Machine-learning estimates, not calculations

## β-gallium sesquioxide, Al_Ga–N_O complex
estimated hybrid DFT (HSE06) results
E_bind for (Al_Ga-N_O)[+4] formed from Al_Ga[0] + N_O[+4] (positive means attraction): -0.55 eV

## monoclinic HfO2 [P21/c], Nb on Hf's site next to Si on O's site
ML-estimated hybrid DFT (HSE06) results
E_bind for Fermi level at the host's own trapped hole's level (positive means attraction): -1.04 eV

## monoclinic ZrO2 [P21/c], interstitial Be next to interstitial vanadium (V, which isn't a vacancy)
ML-estimated hybrid DFT (HSE06) results
E_bind for (Be_i-vanadium_i)[+1] formed from Be_i[0] + vanadium_i[+1] (positive means attraction): 0.9 eV

## diamond cubic elemental silicon [Fd-3m, No. 227], Nb_Si–C_i complex
surrogate hybrid DFT (HSE06) results
E_bind for (Nb_Si-C_i)[−1] formed from Nb_Si[0] + C_i[−1] (positive means attraction): 1.43 eV

## 4H-carborundum, Ti_Si–Li_i complex
ML-predicted hybrid DFT (HSE06) results
E_bind for (Ti_Si-Li_i)[+1] formed from Ti_Si[0] + Li_i[+1] (positive means attraction): 0.48 eV

## molybdenite (moly disulfide) [P6_3/mmc, No. 194], Si_S–H_i complex
ML-estimated hybrid DFT (HSE06) results
E_bind for (Si_S-H_i)[+1] formed from Si_S[0] + H_i[+1] (positive means attraction): 0.8 eV

## alpha-gallium mononitride, Zr_Ga–F_i complex
ML-estimated hybrid DFT (HSE06) results
E_bind for (Zr_Ga-F_i)[+2] formed from Zr_Ga[+1] + F_i[+1] (positive means attraction): 0.04 eV

## theta-aluminum(III) oxide, Li_Al–Si_O complex
surrogate hybrid DFT (HSE06) results
E_bind for neutral pair from neutral constituents (positive means attraction): 5.82 eV